Surrogate-model predictions

Formula; Theory; Remark; Result
Zr3AlN(001) [Cmcm]/VB(010) [Cmcm]; estimated r2SCAN+rVV10; -; ideal work of separation (W_sep) 4.13 J/m2
SnSe2(0001) [P-3m1]/NaHF2(01-12) [R-3m]; estimated r2SCAN+rVV10; -; ideal work of separation (W_sep) 0.19 J/m2
SnO2(100) [P42/mnm]/MoSe2(0001) [P63/mmc]; estimated r2SCAN+rVV10; -; ideal work of separation (W_sep) 0.33 J/m2
MnPt(101) [P4/mmm]/Mn2Au(110) [I4/mmm]; estimated r2SCAN+rVV10; -; ideal work of separation (W_sep) 3.25 J/m2
Zr(0001) on Si-ended V3Si(111) (A15 structure); estimated r2SCAN+rVV10; this method has passed no lab check, and failed one on pairs that react; separation work 4 J/m2
BaSnO3(110) [Pm-3m]/Pb2OClF(010) [Cmme]; estimated r2SCAN+rVV10; -; ideal work of separation (W_sep) 0.96 J/m2
SrMg2N2(0001) [P-3m1]/InSiTe3(0001) [P-31m]; estimated r2SCAN+rVV10; -; ideal work of separation (W_sep) 0.64 J/m2
SiO2(001) [P41212]/In2S3(001) [I41/amd]; estimated r2SCAN+rVV10; -; ideal work of separation (W_sep) 1.01 J/m2
SrSn(001) [Cmcm]/RbTbSe2(10-14) [R-3m]; estimated r2SCAN+rVV10; this method failed a lab check: work of separation; ideal work of separation (W_sep) 0.54 J/m2
Al-ended Ti2AlN(0001) (211 MAX type)–Ca(111) interface; estimated r2SCAN+rVV10; this method has passed no lab check, and failed one on pairs that react; separation work 1.73 J/m2
I41/amd WB(001) on P213 FeSi(100); estimated r2SCAN+rVV10; this method failed a lab check: work of separation; ideal work of separation (W_sep) 4.54 J/m2
TbAs(100) [Fm-3m]/LaB6(111) [Pm-3m]; estimated r2SCAN+rVV10; -; ideal work of separation (W_sep) 1.08 J/m2
Pm-3n Cr3Si(100) on I-4 BPO4(100); estimated r2SCAN+rVV10; this method failed a lab check: work of separation; ideal work of separation (W_sep) 0.73 J/m2
P63/mmc La(0001) on P-3m1 HfSe2(0001); estimated r2SCAN+rVV10; this method failed a lab check: work of separation; ideal work of separation (W_sep) 1.93 J/m2
Fd-3m HfW2(100) on I4/mmm Sr2ZnN2(001); estimated r2SCAN+rVV10; this method failed a lab check: work of separation; ideal work of separation (W_sep) 2.54 J/m2
AlB2(0001) [P6/mmm]/LaOF(101) [P4/nmm]; estimated r2SCAN+rVV10; this method failed a lab check: work of separation; ideal work of separation (W_sep) 1.22 J/m2
CoGa3(001) [P42/mnm]/TiC(100) [Fm-3m]; estimated r2SCAN+rVV10; -; ideal work of separation (W_sep) 2.38 J/m2
YNi2(111) [Fd-3m]/CrO2(110) [P42/mnm]; estimated r2SCAN+rVV10; -; ideal work of separation (W_sep) 3.43 J/m2
P63/mmc Ti3Al(10-10) on I4/mmm HfH2(101); estimated r2SCAN+rVV10; -; ideal work of separation (W_sep) 3.18 J/m2
LuMg(100) [Pm-3m]/LiI(110) [Fm-3m]; estimated r2SCAN+rVV10; this method failed a lab check: work of separation; ideal work of separation (W_sep) 0.7 J/m2
LaNi2(100) [Fd-3m]/NbGa3(001) [I4/mmm]; estimated r2SCAN+rVV10; -; ideal work of separation (W_sep) 3.12 J/m2
K-ended KMgF3(001) (cubic perovskite type)–Ag(111) interface; estimated r2SCAN+rVV10; this method failed a lab check: a work of adhesion's change between two substrates; separation work 0.28 J/m2
TiAlN2(001) [P4/mmm] [rock salt (100)]/NdPt2(111) [Fd-3m]; estimated r2SCAN+rVV10; -; ideal work of separation (W_sep) 2.34 J/m2
Pd(110) [Fm-3m]/TaS3(10-2) [P21/m]; estimated r2SCAN+rVV10; -; ideal work of separation (W_sep) 1.65 J/m2
NbB2(11-20) [P6/mmm]/NiSb2(010) [Pnnm]; estimated r2SCAN+rVV10; -; ideal work of separation (W_sep) 1.65 J/m2
SrSn(001) [Cmcm]/RbNdO2(0001) [R-3m]; estimated r2SCAN+rVV10; this method failed a lab check: work of separation; ideal work of separation (W_sep) 0.3 J/m2
LaH2(111) [Fm-3m]/ZrB12(111) [Fm-3m]; estimated r2SCAN+rVV10; -; ideal work of separation (W_sep) 3.51 J/m2
F-43m GaN(110) on Fm-3m Mg2Ge(110); estimated r2SCAN+rVV10; -; ideal work of separation (W_sep) 2.19 J/m2
I-42d ZnSiAs2(110) on Cmcm InBr(110); estimated r2SCAN+rVV10; -; ideal work of separation (W_sep) 0.49 J/m2
Mo3Si(100) [Pm-3n]/RbAlF4(111) [P4/mbm]; estimated r2SCAN+rVV10; this method failed a lab check: work of separation; ideal work of separation (W_sep) 0.63 J/m2
Fe(110) [Im-3m]/SrSe(100) [Fm-3m]; estimated r2SCAN+rVV10; this method failed a lab check: work of separation; ideal work of separation (W_sep) 1.04 J/m2
InAs(110) [F-43m]/CsAuCl3(112) [I4/mmm]; estimated r2SCAN+rVV10; -; ideal work of separation (W_sep) 0.58 J/m2